Estimates, from a fitted model

# ML-estimated lattice parameter [Å]
Hf0.33Tm0.67 intermetallic (P63/mmc, hexagonal), 3.711
Sc2FeCu2Si5 (scandium iron copper silicide) (P4/mbm, tetragonal), 7.78
Mn3Ba2N2S2 (I4/mmm, tetragonal), 4.326
La2RuZn4 intermetallic (P4/nmm, tetragonal), 8.46
SrCa3Ti4O12 (strontium calcium titanium oxide) (Im-3, cubic), 5.680
B2 MgYb, 3.952
La2CaSe2F4 (I4/mmm, tetragonal), 4.191
Ni0.65Pt0.35 intermetallic (Fm-3m, cubic), 3.782
LaZrCo11 (I4/mmm), 8.08
YPdCo3 (I4mm), 4.476
EuSi4Ru4 (I41/acd, tetragonal), 8.63
Ca0.23Nd1.77CoO4 (calcium neodymium cobalt oxide) (I4/mmm, tetragonal), 4.376
Cd2F2Mg2OS2 (I4/mmm, tetragonal), 3.890
CaMg intermetallic (Pm-3m, cubic), 4.303
KSc0.3Sb0.7Te2 (R-3m, rhombohedral), 5.724
Ba4SnO6 (R-3c), 10.28
MgAg2SiTe4 (I-42m, tetragonal), 6.236
Dy(MnCu)2 intermetallic (I4/mmm, tetragonal), 4.244
BaZr0.94Y0.06O2.95 (barium zirconium yttrium oxide) (Pm-3m, cubic), 4.184
Lu3GaN (lutetium gallium nitride) (Pm-3m, cubic), 4.535
DyGaSi (dysprosium gallium silicide) (F-43m, cubic), 4.585
Cr1.3Co1.7In intermetallic (I-4m2, tetragonal), 5.402
Ti4Ir2C (titanium iridium carbide) (Fd-3m, cubic), 11.94
ErAlCo4 intermetallic (P6/mmm, hexagonal), 5.083